The following values are all machine-learning estimates of the named functional's results, rather than calculations or measurements. Some random noise has been added.

For Li on Si's site next to interstitial Mn in diamond cubic Si (Fd-3m), the estimated HSE06 pair binding energy for neutral defects (positive = bound) is 2.58 eV.
Note on a defect pair of substitutional Mg on the Si site and substitutional vanadium on the Ge site in zinc blende Si$_{0.5}$Ge$_{0.5}$ (ordered alloy): E$_{bind}$ (neutral defects, positive = bound) with estimated HSE06 is 1.42 eV.
Next is a complex of a single copper adatom and an empty Se lattice site at nearest-neighbour separation in 1L WSe$_{2}$, where estimated HSE06 puts the neutral-pair binding energy (positive when the pair is more stable than its separate neutral parts) at about 2.3 eV.
For a system consisting of one ruthenium atom in an interstitial position at the interface between TaSn$_{2}$ and Si(001) (remark: an idealized interface), the estimated r2SCAN energy of segregation (dopant at the optimal interface site minus dopant in the semiconductor) is -2.3 eV.
For the binding energy of the complex (energy cost of separating the pair) for neutral defects of H on O's site next to Re on Ti's site in anatase TiO2 (I41/amd), estimated HSE06 yields 0.1 eV.
Note on a complex of one vacancy and three In and one Se on adjoining lattice sites in diamond-cubic Ge (Fd-3m) (remark: all defects neutral): total vacancy-dopant binding energy with estimated HSE06 is 5.14 eV.
For the binding energy of the added interstitial for α-Ge containing boron at an interstitial site attached to a complex of one vacancy and one B on adjoining lattice sites (remark: all defects neutral), the estimated HSE06 value is 5.9 eV.
The estimated r2SCAN value of the interfacial segregation energy (energy at the preferred interface site, taking the semiconductor interior as zero) for the antimony-on-Si substitution placed at the V-on-Si(110) interface (remark: an idealized interface) is -0.9 eV.
